A fitted model's guesses for real and hypothetical materials (not first-principles results)

## Ag2GeTe3 (Imm2)
ML-r2SCAN+rVV10 results
shear modulus of elasticity: 11.5 GPa

## amorphous W89Al11 oxide
ML-r2SCAN+rVV10 results
remark: a learned potential made the glass
E_form: -2.29 eV/atom

## largely disordered Be3Ni on a-HfO2, with 7 interfacial O atoms per nm²
ML-r2SCAN meta-GGA results
remark: a learned potential made the glass
work of separation W_sep without relaxation: 3.84 J/m^2

## fcc Pt(111)/cubic MgAl2O4(111) junction
ML-r2SCAN+rVV10 results
remark: this method failed a lab check
work of separation: 2.35 J/m^2

## monoclinic Na2Ni2PtO6 (C2/m, #12), (001)-oriented surface, from the bulk band edges
ML-HSE06 hybrid DFT results
E_vac − E_VBM: 2.95 eV

## monoclinic Ba2LaC10O3 (P21/c, #14)
ML-r2SCAN meta-GGA results
compression modulus: 111 GPa

## Hf(0001)/olivine-type BeAl2O4(101) stack
ML-r2SCAN+rVV10 results
remark: this method failed a lab check
work of separation: 2.20 J/m^2

## tetragonal Ta5Al4 (I4/m, #87)
ML-r2SCAN meta-GGA results
ρ(300 K): 47 micro-ohm cm